At the ML-r²SCAN level, a dilute Ru solute in Ir (Fm-3m) shows a solution energy E_sol (elemental solute reference) of -0.16 eV. At the ML-r²SCAN level, In as a dilute alloying solute in Pd (No. 217) shows a solution energy E_sol (elemental solute reference) of -1.99 eV. According to ML-r²SCAN, Zr as a dilute alloying solute in Ru (No. 225) has a solution energy E_sol (elemental solute reference) of -0.72 eV. At the ML-r²SCAN level, Cu as a dilute alloying solute in bcc Ca shows a solution energy E_sol (elemental solute reference) of 0.72 eV. According to ML-r²SCAN, Sc as a dilute alloying solute in Sb (No. 139) has a solution energy E_sol (elemental solute reference) of -1.26 eV. According to ML-r²SCAN, Ba as a dilute alloying solute in Rh (No. 225) has a solution energy E_sol (elemental solute reference) of 4.06 eV. At the ML-r²SCAN level, Sn as a dilute alloying solute in Fe (No. 217) shows a solution energy E_sol (elemental solute reference) of 0.69 eV. According to ML-r²SCAN, Y as a dilute alloying solute in A15 W has a solution energy E_sol (elemental solute reference) of 2.91 eV. According to ML-r²SCAN, Al as a dilute alloying solute in Au (No. 194) has a solution energy E_sol (elemental solute reference) of -0.83 eV. According to ML-r²SCAN, a dilute Zr solute in Ta (Im-3m) has a solution energy E_sol (elemental solute reference) of 0.67 eV. According to ML-r²SCAN, a dilute Bi solute in Pt (Fm-3m) has a solution energy E_sol (elemental solute reference) of 0.38 eV. According to ML-r2SCAN+rVV10, Pt as a dilute alloying solute in Bi (No. 166) has a solution energy E_sol (elemental solute reference) of 0.73 eV. At the ML-r²SCAN level, W as a dilute alloying solute in body-centered cubic Nb shows a solution energy E_sol (elemental solute reference) of -0.05 eV. According to ML-r²SCAN, Mo as a dilute alloying solute in Mn (No. 229) has a solution energy E_sol (elemental solute reference) of 0.21 eV. According to ML-r²SCAN, P as a dilute alloying solute in La (No. 225) has a solution energy E_sol (elemental solute reference) of -2.30 eV.